Estimates from a network trained on simulations for known or invented materials (not first-principles results):

Compound & Symmetry & Functional & Predicted direct gap E$_g$^dir [eV] \\
\hline
CsRbCeO3 & P-6m2 & ML-HSE06 & 3.99 \\
ZnHfS3 & P-3m1 & ML-HSE06 & 2.44 \\
CaOBr$_2$ & Cm & ML-HSE06 & 3.57 \\
NaAu$_3$P$_3$ & Pmc2$_1$ & ML-r2SCAN & 0.73 \\
Ca$_3$CsGaAs$_2$Se$_2$ & P2$_1$/c & ML-HSE06 & 1.92 \\
RaHfZrAg3F13 & Cm & ML-r2SCAN & 2.97 \\
ScTi$_3$Cr$_8$Co$_4$O$_{24}$ & P2$_1$/c & ML-r2SCAN+U & 1.86 \\
MgCaSeS & P3m1 & ML-HSEsol & 3.93 \\
LiBa$_4$AgAs$_2$Se$_2$ & Pmmn & ML-HSE06 & 1.26 \\
K2MgCdP2 & Ibam & ML-r2SCAN+rVV10 & 1.70 \\
Ag2MnSnSe4 & Fmm2 & ML-r2SCAN & 0.42 \\
BaCuSF & P21/m & ML-r2SCAN & 1.92 \\
Na3YBiSbCl12 & P1 & ML-HSE06 & 4.27 \\
Ga$_3$NaU$_2$Se$_6$ & C2/m & ML-r2SCAN+rVV10 & 0.38 \\
Li2SiF6 & P321 & ML-r2SCAN+rVV10 & 8.61 \\
(H$_3$O)PO$_3$ & Pna2$_1$ & ML-r2SCAN+rVV10 & 6.72 \\